Surrogate-model predictions

With ML-predicted HSE06, we obtain for the H interstitial next to substitutional P on the C site in diamond (C) (remark: shallow levels aren't counted) an energy of the +2/+1 transition above the valence band top of 0.53 eV.

With ML-estimated HSE06, we obtain for Al in place of one Zr atom next to a Ni interstitial in monoclinic ZrO2 (space group P21/c) (remark: shallow levels aren't counted) a transition level for 0/-1 relative to the VBM of 3.52 eV.

With surrogate HSE06, we obtain for the Sb_Si-V_O complex in α-quartz SiO2 (remark: shallow levels aren't counted) a +1/0 thermodynamic level (from VBM) of 4.77 eV.

Calculations on Ta at a Si site beside a C_N substitution in β-Si3N4 (space group P63/m) with ML-predicted HSE06 (remark: shallow levels aren't counted) yield a transition level above valence band (0/-1) of 4.79 eV.

Calculations on B on Ga's site next to interstitial Ni in wurtzite GaN with ML-estimated HSE06 (remark: shallow levels aren't counted) yield a ε(+1/0) referenced to the valence band edge of 1.93 eV.

With ML-HSE06, we obtain for Na on Ca's site next to interstitial Co in fluorite CaF2 (remark: shallow levels aren't counted) a transition level above valence band (+2/+1) of 1.9 eV.

With ML-predicted HSE06, we obtain for interstitial H paired with B occupying one Sn site at nearest-neighbour distance in cassiterite (SnO2) (remark: shallow levels aren't counted) a thermodynamic +1/0 level above the valence band of 0.46 eV.

With ML-HSE06, we obtain for sulfur in place of one oxygen atom next to scandium replacing a titanium atom in anatase TiO2 (remark: shallow levels aren't counted) a +1/-1 charge-state transition energy above the VBM of 2.33 eV.

With ML-HSE06, we obtain for the B_Hf-C_O complex in polar orthorhombic HfO2 (space group Pca21) (remark: shallow levels aren't counted) a E(+1/0) − E_VBM of 3.71 eV.

Calculations on Sn on Mg's site next to interstitial Cu in MgO (space group Fm-3m) with ML-HSE06 (remark: shallow levels aren't counted) yield a +1/-1 ionization level above the VBM of 5.6 eV.

With ML-HSE06, we obtain for one Zn atom in place of a host Hf atom directly beside Ge at a site normally held by Zr in Hf0.5Zr0.5O2 in hafnia's polar orthorhombic form, with Hf and Zr in alternate (001) planes (remark: shallow levels aren't counted) a thermodynamic +2/+1 level above the valence band of 0.39 eV.

With estimated HSE06, we obtain for a complex of interstitial Cu and an extra, interstitial H atom in hexagonal GeO2 (remark: shallow levels aren't counted) a +3/+2 level, VBM-referenced of 0.63 eV.

With estimated HSE06, we obtain for C on O's site next to Nb on Y's site in cubic Y2O3 (remark: shallow levels aren't counted) a transition level for +1/0 relative to the VBM of 3.1 eV.

Calculations on the nearest-neighbour configuration of P substituting for O and a single Sc atom replacing In in bixbyite In2O3 (space group Ia-3) with ML-estimated HSE06 (remark: shallow levels aren't counted) yield a thermodynamic charge transition level (+1/-1) from the valence band of 2.29 eV.

With estimated HSE06, we obtain for one Zn atom in place of a host Mo atom as a nearest neighbour of an extra C atom between lattice sites in bulk 2H-MoS2 (remark: shallow levels aren't counted) a (0/-1) level measured from the valence band maximum of 0.45 eV.

Calculations on the B_La-C_O pair in rhombohedral LaAlO3 with ML-estimated HSE06 (remark: shallow levels aren't counted) yield a +2/-1 level relative to the VBM of 3.13 eV.